Calculated results with some random noise added

monoclinic Ga2O3, first-neighbour pair formed by the Li-on-Ga substitution and one C atom in place of a host O atom | approximate HSE06 | binding energy (positive if they attract) (C_O(+4) + Li_Ga(-2) → C_O–Li_Ga(+2)): 4.59 eV
monoclinic HfO2, nearest-neighbor pair of a missing Hf atom and a W atom occupying a Hf site | approximate HSE06 (remark: W_Hf–v_Hf(-4) may not be converged; W_Hf–v_Hf can rearrange into a lower defect; v_Hf(-4) may not be converged) | charge-conserving binding energy for W_Hf(0) + v_Hf(-4) → W_Hf–v_Hf(-4): 0.13 eV
α-Al2O3, complex of Ga substituting for Al and one C atom in place of a host O atom at nearest-neighbour separation | approximate HSE06 (remark: C_O–Ga_Al(+4) may not be converged) | transition level below conduction band (+4/+3): 6.54 eV
Hf0.5Zr0.5O2 in hafnia's polar orthorhombic form, with Hf and Zr in alternate (001) planes, complex of magnesium substituting for hafnium and a silicon atom occupying a hafnium site | approximate HSE06 (remark: the host may rearrange around Mg_Hf–Si_Hf(0)) | transition level for 0/-2 relative to the VBM: 1.19 eV
4H-silicon carbide (P6_3mc), substitutional vanadium impurity at the silicon site complexed with a substitutional fluorine impurity at the carbon site | approximate HSE06 | binding energy (positive if they attract) (F_C(+1) + vanadium_Si(+1) → F_C–vanadium_Si(+2)): 1.41 eV
monoclinic ZrO2 (P21/c), vacancy on the O site beside a Hf_Zr substitution | approximate HSE06 | binding energy associated with Hf_Zr(0) + v_O(0) → Hf_Zr–v_O(0): 0.08 eV
Si-I, nearest-neighbor pair of a Fe atom at an interstitial site and an Au atom occupying a Si site | approximate HSE06 | thermodynamic charge transition level (0/-1) from the valence band: 0.82 eV